ML-r2SCAN+rVV10 gives GaS in P4₂/mmc, No. 131 (remark: without LO-TO splitting) a highest optical phonon frequency at Γ of 383 cm^-1.
ML-DFT (r2SCAN) predicts that HgGe₂Bi₂ in I4₁/amd, No. 141 (remark: without LO-TO splitting) has a highest optical phonon frequency at Γ of 206 cm^-1.
ML-r2SCAN+rVV10 predicts that MnFe4Te4 in Pmm2 (remark: without LO-TO splitting) has a highest optical phonon frequency at Γ of 250 cm^-1.
ML-r2SCAN+rVV10 predicts that Li₈Ca₄MnSn₇S₁₆ in P1, No. 1 (remark: without LO-TO splitting) has a highest optical phonon frequency at Γ of 386 cm^-1.